Surrogate-model predictions

We ran estimated HSE06 on substitutional Te on the O site and a single As atom replacing Si on neighbouring sites in α-quartz SiO2 and found that its binding energy for As_Si(+1) + Te_O(+1) → As_Si–Te_O(+2) is -0.15 eV.
We ran surrogate HSE06 on a complex of Li in place of one Ce atom and a Lu_Ce substitution in cubic CeO2 and found that its binding energy, neutral complex from neutral partners is 0.97 eV.
When Ba on the Zn sublattice as a nearest neighbour of the H interstitial in wurtzite ZnO is calculated with ML-predicted HSE06, the binding energy (positive if they attract) (Ba_Zn(0) + H_i(+1) → Ba_Zn–H_i(+1)) is 0.28 eV.
We ran ML-predicted HSE06 on the nearest-neighbour configuration of the Ba-on-Zr substitution and the Fe_i defect in monoclinic ZrO2 (space group P21/c) and found that its fixed-charge binding energy (q = 0) is 1.3 eV.